A fitted model's guesses for known or invented materials (not first-principles results):

Formula; Symmetry; Method; Compression modulus [GPa]
Ru₃WC₄; #221; ML-DFT-r2SCAN; 357